Surrogate-model predictions

estimated HSE06 predicts that Ga on Zr's site next to interstitial Li in baddeleyite (ZrO2) (remark: shallow levels aren't counted) has a position of the +1/0 level above the VBM of 0.57 eV.
ML-estimated HSE06 predicts that Ca at a Hf site beside As at an O site in monoclinic HfO2 in P21/c has a binding energy (positive if they attract) (As_O(0) + Ca_Hf(-2) → As_O–Ca_Hf(-2)) of 0.37 eV.
ML-HSE06 gives Al on Si's site next to interstitial F in 4H-SiC in P63mc a defect-pair binding energy for Al_Si(-1) + F_i(+1) → Al_Si–F_i(0) of 1.04 eV.
ML-estimated HSE06 predicts that the Ga vacancy next to Na on the Ga sublattice in wurtzite GaN has a binding energy (positive if they attract) (Na_Ga(-1) + v_Ga(+1) → Na_Ga–v_Ga(0)) of 2.34 eV.
ML-HSE06 predicts that Zn on Y's site next to interstitial Li in cubic Y2O3 in Ia-3 (remark: shallow levels aren't counted) has a transition level above valence band (+1/0) of 0.8 eV.
ML-estimated HSE06 gives the Na_Si-Zr_Si pair in α-quartz SiO2 a binding energy (positive if they attract) (between neutral defects) of 1.18 eV.
surrogate HSE06 predicts that Zn on Ti's site next to a vacancy of Ti in rutile TiO2 (remark: shallow levels aren't counted) has a transition level below conduction band (-2/-6) of 2.14 eV.
surrogate HSE06 predicts that Ga substituting for Al next to La on the Al site in alpha-Al2O3 in R-3c has a binding energy (positive if they attract) (Fermi level at the conduction band's bottom) of 0.45 eV.
surrogate HSE06 gives an iodine atom occupying an oxygen site next to a chlorine interstitial in c-In2O3 a binding energy (positive if they attract) (Fermi level at the conduction band's bottom) of -0.27 eV.
ML-predicted HSE06 predicts that C on O's site next to Ge on Ga's site in β-Ga2O3 has a binding energy of the complex formed via C_O(+4) + Ge_Ga(+1) → C_O–Ge_Ga(+5) of -1.06 eV.
surrogate HSE06 gives Ta substituting for Zr immediately neighbouring the F interstitial in zircon, ZrSiO4 a binding energy (positive if they attract) (Ta_Zr(+1) + F_i(0) → Ta_Zr–F_i(+1)) of 0 eV.
estimated HSE06 predicts that a vacancy of Al next to interstitial Mn in wurtzite AlN has a binding energy (positive if they attract) (v_Al(+1) + Mn_i(+2) → v_Al–Mn_i(+3)) of 3.72 eV.
surrogate HSE06 predicts that a single O vacancy immediately neighbouring the K-on-Ge substitution in rutile GeO2 has a charge-conserving binding energy for K_Ge(-2) + v_O(+2) → K_Ge–v_O(0) of 3.32 eV.
ML-predicted r2SCAN predicts that Te in interstitial configuration carrying total charge 0 in SrTiO3 in I4/mcm (tetragonal) has a migration barrier of 1.19 eV.
ML-HSE06 predicts that C occupying one O site directly beside the Zn monovacancy in wurtzite ZnO (remark: shallow levels aren't counted) has a (+2/0) level measured from the valence band maximum of 1.56 eV.
estimated HSE06 gives a nearest-neighbor pair of interstitial sodium and substitutional magnesium on the silicon sublattice in diamond cubic Si in Fd-3m an energy gain upon Mg_Si(-1) + Na_i(+1) → Mg_Si–Na_i(0) of 0.79 eV.
estimated HSE06 gives the Na_W-Sr_W complex in bulk 2H-WS2 a binding energy (positive if they attract) (Na_W(-1) + Sr_W(0) + h⁺ → Na_W–Sr_W(0)) of 2.33 eV.
surrogate HSE06 predicts that Te on O's site next to a vacancy of O in HfZrO4 in Pc (an ordered alloy) (remark: shallow levels aren't counted) has a distance of the -2/-3 level below the conduction band of 0.28 eV.
estimated HSE06 predicts that beryllium substituting for molybdenum paired with tungsten at a molybdenum site in 2H-MoS2 (remark: shallow levels aren't counted) has a E(0/-1) − E_VBM of 0.25 eV.
ML-estimated r2SCAN predicts that I_As–V_As pair in the +1 charge state in GaAs (zinc-blende) has a long-range migration barrier of 2.93 eV.
ML-r2SCAN predicts that diffusing Nb interstitials in the +3 charge state in HfSiO4 in I41/amd (zircon-type) has an energy barrier for diffusion (excluding formation) of 0.65 eV.
ML-estimated r2SCAN gives vacancy-mediated Nb diffusion in ZnSe in F-43m (zinc-blende, on Zn's site, paired with a vacancy of Zn, charge +1) an energy barrier for diffusion (excluding formation) of 1.69 eV.
ML-predicted HSE06 predicts that Ga on In's site next to Mo on In's site in ZB InP has a binding energy for Ga_In(0) + Mo_In(+1) → Ga_In–Mo_In(+1) of 0.01 eV.
estimated HSE06 predicts that the nearest-neighbour configuration of a single Re atom replacing Ga and the P_O substitutional defect in InGaZnO4 in P2/m (an ordered alloy) has a pair binding energy for a Fermi level at the conduction band's bottom of 0.93 eV.